Values estimated by a neural network for real and hypothetical materials (not calculations):

With ML-DFT (r2SCAN), we obtain for the (130) surface of MgTi3O (Cmcm) a work function Φ of 3.73 eV.